Throughout this document, values are a machine-learned model's estimates of what the named functional would produce, not calculations or measurements. Some random noise has been added.

Based on ML-HSE, the association energy (isolated defects minus complex) for neutral defects for an Au–B defect pair (Auᵢ–Bᵢ) in anatase titanium dioxide (I4₁/amd) is estimated at 1.3 eV.
The short answer is that the ML-HSE binding energy (positive if they attract) (between neutral defects) for a pair made of interstitial Au and a Ru-for-Ca substitution in fluorite CaF2 is 5.4 eV.
We report the ML-HSE pairing energy (neutral defects, energy released on pairing) for a palladium–barium defect pair (Pd_Zn–Ba_Zn) in wurtzite ZnO as 1.1 eV.
For the complex formed by a scandium-on-indium substitution and a tungsten-on-indium substitution in bixbyite In2O3 (Ia-3), the Eb (neutral pair from neutral constituents, positive if bound) expected from ML-HSE is 0.5 eV.
The binding energy of the complex (neutral defects, > 0 is attractive) that ML-HSE assigns to tellurium at the oxygen position complexed with bismuth at the oxygen position (Te(O)–Bi(O)) in zircon-type ZrSiO4 is about 1.9 eV.
For the pairing energy (neutral defects, > 0 is attractive) of Ru on Hf's site next to interstitial S in HfSiO4 (I41/amd), ML-HSE yields about 3.3 eV.
The ML-HSE prediction for the binding energy (neutral pair relative to its separate neutral parts, positive if bound) of ML WSe₂ with the Cl-on-Se substitution sitting right next to the Au adatom is 1.3 eV.
For a boron–sulfur defect pair (B_i–S_i) in cassiterite (SnO2), ML-HSE gives the pairing energy (neutral pair from neutral constituents, positive if bound) as 1.5 eV.
In the case of a defect pair of a Sc interstitial and vanadium on the W site in 2H-WSe₂, the pairing energy (neutral pair from neutral constituents, positive means attraction) from ML-HSE is 1.7 eV.
Using ML-HSE, we find that the pair dissociation energy (energy needed to split the neutral pair into isolated neutral defects) for the 1NN complex of C substituting for Se with one Sb atom in place of a host Se atom in ML MoSe₂ is 1.7 eV.
Q: What is the ML-HSE binding energy (positive if they attract) (between neutral defects) for the S_O–C_i pair in rutile TiO2 (P42/mnm, no. 136)? A: 0.5 eV.
Q: What is the ML-HSE binding energy (energy released on pairing) for neutral defects for H(O)-Na(i) in alpha-quartz SiO2 (P3221, no. 154)? A: 2.90 eV.
Going by ML-HSE, the pairing energy (isolated defects minus complex) for neutral defects for a defect pair of a Ga-for-Mo substitution and a Te-for-S substitution in 2H-molybdenum disulphide should be 0.3 eV.
The ML-HSE number for the complex binding energy for neutral pair from neutral constituents (energy released on pairing) of a complex of a gold-for-aluminum substitution and a carbon-for-nitrogen substitution in AlN is 2.12 eV.
For C on the Te sublattice and the C-on-Mo substitution in adjacent positions in the ML MoTe₂ lattice, the ML-HSE binding energy (drop in energy from two distant neutral defects to one neutral pair) is about 1.7 eV.
Within the ML-HSE approximation, the binding energy (drop in energy from two distant neutral defects to one neutral pair) for a pair of adjacent defects in ML MoSe₂ comprising Pt occupying one Mo site and O at a site normally held by Se takes the value about 0.2 eV.
